Machine-learning estimates, not calculations

monoclinic HfO2 (P21/c), cadmium replacing a hafnium atom beside barium in place of one hafnium atom by ML-HSE06 → charge-conserving binding energy for Ba_Hf(+1) + Cd_Hf(0) → Ba_Hf–Cd_Hf(+1) 1.18 eV
4H-SiC, complex of a single Sb atom replacing Si and one Si atom in place of a host C atom at nearest-neighbour separation by ML-predicted HSE06 → binding energy (positive if they attract) (between neutral defects) 0.16 eV